This document contains no calculations or measurements, only machine-learned estimates of what each named method would give. Some random noise has been added.

Using ML-DFT-HSE06, we find that the neutral-interstitial binding energy for Sc at an interstitial site trapped by the dopant-decorated vacancy Ge2V in diamond cubic Si (Fd-3m, no. 227) is 3.1 eV.
Note that the ML-DFT-HSE06 binding energy (positive if they attract) (between neutral defects) for Ba on Ge's site next to Ta on Si's site in zinc-blende SiGe (F-43m, an ordered alloy) is 3.5 eV.
Turning to Co at an interstitial site neighboring N at an interstitial site in germanium, the ML-DFT-HSE06 association energy (neutral defects, energy released on pairing) amounts to about 1.7 eV.
System: B on Ge's site next to Cr on Ge's site in zinc-blende SiGe (F-43m, an ordered alloy); functional: ML-DFT-HSE06; pair binding energy (neutral defects, > 0 is attractive): -0.1 eV.
The value we adopt for the ML-DFT-HSE06 vacancy-dopant cluster binding energy (amount by which the neutral cluster lies below all its isolated neutral parts) of a vacancy whose nearest neighbours include three S and one As in diamond cubic Si (Fd-3m, no. 227) is about 9.9 eV.
The ML-DFT-HSE06 number for the binding energy (positive if they attract) (between neutral defects) of the Nb–Fe complex (Nb_Ge–Fe_i) in Ge is about 1.5 eV.
Based on ML-DFT-HSE06, the binding energy of the complex (neutral pair from neutral constituents, > 0 is attractive) for the Sn_Si–S_i center in zinc blende SiGe (ordered alloy phase) is estimated at 0.3 eV.
Within the ML-DFT-HSE06 approximation, the binding energy for neutral defects (isolated defects minus complex) for a Ru–Cr defect pair (Ruᵢ–Cr(Si)) in zinc-blende Si₀.₅Ge₀.₅ (No. 216, alloy in an ordered configuration) takes the value 1.9 eV.
With exchange and correlation described by ML-DFT-HSE06, the binding energy (positive if they attract) (between neutral defects) for W on Ge's site next to interstitial Pt in diamond-cubic Ge (Fd-3m) is 1.1 eV.
If you need the interstitial-to-cluster binding energy for the defect in diamond cubic elemental silicon (Fd-3m) made by adding an extra Hf atom between lattice sites to the vacancy-dopant cluster Mg4V (remark: all defects neutral), ML-DFT-HSE06 gives about 2.0 eV.
According to ML-DFT-HSE06, the binding energy (positive if they attract) (between neutral defects) for Ga on Si's site next to interstitial B in zinc-blende SiGe (F-43m, an ordered alloy) equals 1.11 eV.
Going by ML-DFT-HSE06, the binding energy for neutral defects (isolated defects minus complex) for a complex of Cu at a substitutional site and N at a substitutional site in silicon (Si) should be 2.1 eV.
For the H interstitial complexed with Ti at a substitutional site in α-germanium, the ML-DFT-HSE06 binding energy E_b (neutral defects, isolated defects minus complex) is about 1.5 eV.
